Estimates for ideal, clean interfaces

{"formula": "CoAl (100)/In4Se3 (010) interface", "xc": "surrogate r2SCAN+rVV10", "remark": "this method failed a lab check: work of separation", "work of separation per unit area [J/m2]": 1.73}